Calculated results with some random noise added

crystal & symmetry & case & functional & remark & result \\
\hline
α-quartz SiO2 & - & S_O substitutional defect and the V_Si defect side by side & approximate HSE06 & - & neutral complex dissociation energy 6.86 eV \\
beta-Ga2O3 & - & complex of Zr on the Ga sublattice and substitutional Sn on the Ga site at nearest-neighbour separation & approximate HSE06 & at or just beyond a band edge in HSE06 & ε(+2/0) referenced to the valence band edge 3.43 eV \\
zinc-blende GaAs & - & nearest-neighbour pair of C at a site normally held by As and interstitial Li & approximate HSE06 & - & binding energy with the Fermi level at the valence band's top 0.68 eV \\
rhombohedral LaAlO3 & - & nearest-neighbor pair of substitutional Mg on the Al sublattice and Hf replacing an Al atom & approximate HSE06 & - & E_B (neutral) 5.03 eV \\
4H-SiC & P63mc & P_Si-P_Si complex & approximate HSE06 & - & binding energy (positive if they attract) (P_Si(+1) + P_Si(+1) + 2 e⁻ → P_Si–P_Si(0)) 0.02 eV \\
monoclinic HfO2 & - & La on Hf's site next to Mg on Hf's site & approximate HSE06 & - & charge-conserving binding energy for La_Hf(-1) + Mg_Hf(-2) → La_Hf–Mg_Hf(-3) -0.15 eV \\
monoclinic ZrO2 & - & empty O lattice site adjacent to the H interstitial & approximate HSE06 & - & binding energy (positive if they attract) (v_O(0) + H_i(-1) → v_O–H_i(-1)) 0.57 eV \\
La2O3 & - & Be_La + V_La complex in charge state -4, hexagonal & approximate r2SCAN & The guest and the vacancy have formal charges of one sign, so they may repel, and be kept together only by the definition & long-range migration barrier (within the (0 0 1) plane) 0.67 eV \\
wurtzite AlN & - & O at a N site next to an extra, interstitial H atom & approximate HSE06 & - & energy lowering upon pairing, O_N(+1) + H_i(+1) → O_N–H_i(+2) -0.69 eV \\
InGaZnO4 & P2/m & nearest-neighbour pair of the Hf_In substitutional defect and Li substituting for Zn, an ordered alloy & approximate HSE06 & - & thermodynamic charge transition level (+2/+1) from the valence band 0.42 eV \\
bulk 2H-WS2 & - & V_S-V_S complex & approximate HSE06 & - & fixed-charge binding energy for v_S(0) + v_S(0) → v_S–v_S(0) -0.14 eV \\
θ-Al2O3 & - & interstitial vanadium diffusion, q = +2, unpaired electrons: 3 & approximate DFT (r2SCAN) & r2SCAN's barrier changed by +0.36 eV from the smaller supercell to the larger, so it may not be converged in the cell's size; By the program's test, r2SCAN's top is a crossing of two electronic states, and not a smooth saddle & migration barrier along [0 1 0] 0.29 eV \\
wurtzite GaN & - & vacant Ga site paired with a single F atom replacing N at nearest-neighbour distance & approximate HSE06 & - & energy of the +2/+1 transition above the valence band top 0.26 eV \\
zinc-blende CdTe & F-43m & As replacing a Te atom paired with In in place of one Cd atom & approximate HSE06 & - & binding energy (positive if they attract) (Fermi level at mid-gap) 0.49 eV \\
hafnon, HfSiO4 & - & vacancy of Hf next to a vacancy of O & approximate HSE06 & v_Hf–v_O(-4) may not be converged & -3/-4 level, VBM-referenced 4.59 eV \\
MgO & Fm-3m & sulfur migration by the interstitial mechanism, rock-salt, charge 0 & approximate HSE06 & - & migration enthalpy (in all three dimensions) 1.33 eV \\
ZrSiO4 & I41/amd & complex of fluorine in place of one oxygen atom and a vacant zirconium site & approximate HSE06 & - & energy lowering upon pairing, F_O(+1) + v_Zr(-2) → F_O–v_Zr(-1) 1.8 eV \\
fluorite CaF2 & - & first-neighbour pair formed by O at a site normally held by F and a vacancy on the Ca sublattice & approximate HSE06 & O_F–v_Ca(+1) can rearrange into a lower defect; the host may rearrange around O_F–v_Ca(+1); the host may rearrange around O_F–v_Ca(-1); O_F–v_Ca can rearrange into a lower defect & transition level above valence band (+1/-1) 2.1 eV \\
Y2O3 & - & P atom at an interstitial site, q = -1, bixbyite & approximate r2SCAN & - & kinetic barrier to long-range diffusion (in all three dimensions) 1.11 eV \\
zinc-blende BAs & - & Si_As-H_i complex & approximate HSE06 & - & binding energy (positive if they attract) (between neutral defects) 2.4 eV \\
HfZrO4 & Pc & nearest-neighbor pair of an extra, interstitial O atom and F replacing an O atom, an ordered alloy & approximate HSE06 & the host may rearrange around F_O–O_i(0) & binding energy, neutral complex from neutral partners 2.59 eV \\
bulk 2H-molybdenum disulfide & - & interstitial vanadium diffusion, 2+ charge state, unpaired electrons: 3 & approximate hybrid DFT (HSE06) & r2SCAN's barrier changed by -0.14 eV from the smaller supercell to the larger, so it may not be converged in the cell's size & migration energy in the (0 0 1) plane 1.35 eV \\
C & Fd-3m & one Ge atom in place of a host C atom and Sn on the C sublattice side by side & approximate HSE06 & Ge_C–Sn_C(0) may not be converged & binding energy for all-neutral constituents -3.63 eV \\
diamond cubic Si & Fd-3m & single In atom replacing Si in the first coordination shell of a single Sn atom replacing Si & approximate HSE06 & - & fixed-charge binding energy for In_Si(0) + Sn_Si(0) → In_Si–Sn_Si(0) 0.31 eV \\
wurtzite ZnO & - & Mg on Zn's site next to Sn on Zn's site & approximate HSE06 & - & binding energy (positive if they attract) (Mg_Zn(0) + Sn_Zn(+2) → Mg_Zn–Sn_Zn(+2)) 0 eV \\
zinc-blende InP & - & Ru in interstitial configuration with charge 0, unpaired electrons: 2 & approximate r2SCAN & - & migration energy (in all three dimensions) 0.43 eV \\
Sc2O3 & Ia-3 & migration of interstitial He, bixbyite, charge 0 & approximate r2SCAN & - & kinetic barrier to long-range diffusion (in all three dimensions) 1.1 eV \\
zinc-blende ZnSe & - & Se vacancy next to one In atom in place of a host Zn atom & approximate HSE06 & - & +1/-1 level, VBM-referenced 1.61 eV \\
YF3 & Pnma & As_i(-1), orthorhombic & approximate r2SCAN & - & rate-limiting migration barrier (in all three dimensions) 0.75 eV \\